Surrogate-model predictions

Q: What does estimated hybrid DFT (HSE06) give for the C–C complex (C_i–C_i) in ceria (CeO2) (space group No. 225)?
A: The binding energy (positive if they attract) (between neutral defects) is 2.59 eV.

Q: What does ML-predicted hybrid DFT (HSE06) give for P on N's site next to interstitial Cu in wurtzite GaN (space group P63mc)?
A: The binding energy (positive if they attract) (P_N(0) + Cu_i(+1) → P_N–Cu_i(+1)) is 0.31 eV.

Task: estimate the ML-estimated hybrid DFT (HSE06) result for As on O's site next to interstitial H in α-Al2O3 (space group R-3c).
Answer: binding energy (positive if they attract) (As_O(-1) + H_i(-1) → As_O–H_i(-2)) -0.06 eV

Q: What does ML-estimated hybrid DFT (HSE06) give for Al on Ga's site next to a vacancy of Ga in zinc-blende GaAs (space group F-43m)?
A: The binding energy (positive if they attract) (Al_Ga(0) + v_Ga(-1) → Al_Ga–v_Ga(-1)) is 0.06 eV.

Q: What does surrogate hybrid DFT (HSE06) give for the La–B complex (La_Hf–B_Hf) in monoclinic HfO2 (space group No. 14)?
A: The binding energy (positive if they attract) (B_Hf(0) + La_Hf(0) → B_Hf–La_Hf(0)) is 1.98 eV.

Task: estimate the surrogate hybrid DFT (HSE06) result for the vacancy–Sn complex (Va_N–Sn_Al) in AlN.
Answer: binding energy (positive if they attract) (Sn_Al(-1) + v_N(-1) → Sn_Al–v_N(-2)) 2.97 eV

Q: What does estimated hybrid DFT (HSE06) give for the Cr–Zr complex (Cr_i–Zr_Ga) in monoclinic Ga2O3?
A: The binding energy (positive if they attract) (Fermi level at the conduction band's bottom) is 0.15 eV.

Q: What does estimated hybrid DFT (HSE06) give for the Cu–Al complex (Cu_i–Al_Zn) in ZnO?
A: The binding energy (positive if they attract) (Al_Zn(+1) + Cu_i(+1) → Al_Zn–Cu_i(+2)) is -0.55 eV.

Task: estimate the ML-hybrid DFT (HSE06) result for Mg on Ti's site next to Si on Sr's site in tetragonal SrTiO3 (space group I4/mcm).
Answer: binding energy (positive if they attract) (Fermi level at the conduction band's bottom) 0.18 eV

Q: What does ML-predicted hybrid DFT (HSE06) give for the Co–Bi complex (Co_i–Bi_Si) in Si?
A: The binding energy (positive if they attract) (Bi_Si(0) + Co_i(0) → Bi_Si–Co_i(0)) is 0.24 eV.

Task: estimate the estimated hybrid DFT (HSE06) result for the Ti–Fe complex (Ti_Cu–Fe_Cu) in cuprite Cu2O.
Answer: binding energy (positive if they attract) (Fe_Cu(0) + Ti_Cu(+1) → Fe_Cu–Ti_Cu(+1)) 0.12 eV

Q: What does ML-estimated hybrid DFT (HSE06) give for the vacancy–C complex (Va_La–C_O) in hexagonal La2O3?
A: The binding energy (positive if they attract) (C_O(+2) + v_La(-3) → C_O–v_La(-1)) is 2.27 eV.

Q: What does surrogate hybrid DFT (HSE06) give for Ta on Sn's site next to interstitial H in alpha-SnO (space group P4/nmm)?
A: The binding energy (positive if they attract) (Ta_Sn(+1) + H_i(+1) → Ta_Sn–H_i(+2)) is -0.14 eV.

Q: What does ML-estimated hybrid DFT (HSE06) give for Cl on Se's site next to Zr on Zn's site in zinc-blende ZnSe (space group F-43m)?
A: The binding energy (positive if they attract) (Cl_Se(+1) + Zr_Zn(+2) → Cl_Se–Zr_Zn(+3)) is -0.82 eV.

Q: What does estimated hybrid DFT (HSE06) give for the Te–Re complex (Te_S–Re_Mo) in 2H-MoS2?
A: The binding energy (positive if they attract) (Fermi level at the valence band's top) is -0.01 eV.

Task: estimate the ML-hybrid DFT (HSE06) result for the Ga–Be complex (Ga_Cd–Be_Cd) in CdTe.
Answer: binding energy (positive if they attract) (Fermi level at the conduction band's bottom) 0.04 eV

Q: What does ML-hybrid DFT (HSE06) give for the vacancy–Sn complex (Va_Si–Sn_C) in 3C-SiC (space group No. 216)?
A: The binding energy (positive if they attract) (Sn_C(0) + v_Si(0) → Sn_C–v_Si(0)) is 4.25 eV.

Task: estimate the ML-hybrid DFT (HSE06) result for the O–Si complex (O_i–Si_Hf) in HfZrO4 (space group No. 7) (alloy with ordered site occupancy).
Answer: binding energy (positive if they attract) (between neutral defects) 0.92 eV

Q: What does estimated hybrid DFT (HSE06) give for As on S's site next to Sb on W's site in 2H-WS2 (space group P63/mmc)?
A: The binding energy (positive if they attract) (Fermi level at the valence band's top) is 0.28 eV.

Task: estimate the ML-predicted hybrid DFT (HSE06) result for the H–Ba complex (H_i–Ba_Si) in quartz (SiO2) (space group No. 154).
Answer: binding energy (positive if they attract) (Ba_Si(+1) + H_i(+1) → Ba_Si–H_i(+2)) 1.19 eV

Q: What does ML-predicted hybrid DFT (HSE06) give for the As–Ag complex (As_Ge–Ag_Ge) in Ge?
A: The binding energy (positive if they attract) (Ag_Ge(-2) + As_Ge(+1) → Ag_Ge–As_Ge(-1)) is 1.01 eV.

Task: estimate the estimated hybrid DFT (HSE06) result for Si on Al's site next to Ta on Al's site in zinc-blende AlAs (space group F-43m).
Answer: binding energy (positive if they attract) (Si_Al(+1) + Ta_Al(0) + e⁻ → Si_Al–Ta_Al(0)) 0.16 eV

Task: estimate the ML-predicted hybrid DFT (HSE06) result for the Li–La complex (Li_i–La_i) in rhombohedral perovskite LaAlO3.
Answer: binding energy (positive if they attract) (between neutral defects) 0.31 eV

Task: estimate the ML-estimated hybrid DFT (HSE06) result for the Se–La complex (Se_O–La_Zr) in monoclinic ZrO2 (space group No. 14).
Answer: binding energy (positive if they attract) (La_Zr(-1) + Se_O(0) → La_Zr–Se_O(-1)) 0.32 eV